Estimates from a network trained on simulations for possibly hypothetical materials (not calculations).

Hf₂NiCa₃ (Pmm2)
functional: ML-r2SCAN meta-GGA
θ_D: 216 K